| crystal | symmetry | theory | bulk modulus B0 [GPa] |
|---|---|---|---|
| copper tin phosphide Cu4SnP10 | R3m, No. 160 | ML-r2SCAN | 80 |
| La-Zr-Ca compound LaZrCa | I4/mmm, No. 139 | ML-r2SCAN | 30 |
| Cs3Ni7Ga10 | P-3m1 | ML-r2SCAN | 35 |
| aluminum titanium oxide Al2TiO5 | Cc, No. 9 | ML-r2SCAN | 224 |
| Ca-Au compound Ca13Au3 | Amm2, No. 38 | ML-r2SCAN | 23 |
| potassium zinc vanadium oxide K2ZnV2O7 | P-421m, No. 113 | ML-r2SCAN | 41 |
| palladium antimonide Pd11Sb | P-3m1, No. 164 | ML-PBEsol | 193 |
| As2Mg3Ni6P4 | Immm, No. 71 | ML-r2SCAN | 128 |
| Fe2O2S | P63/mmc, No. 194 | ML-r2SCAN+D4 | 152 |
| In2CrS | P-6m2 | ML-r2SCAN+rVV10 | 52 |
| cadmium niobium oxide CdNb2O6 | P63mc, No. 186 | ML-r2SCAN+D4 | 139 |
| neodymium phosphide NdP | P63mc, No. 186 | ML-r2SCAN | 66 |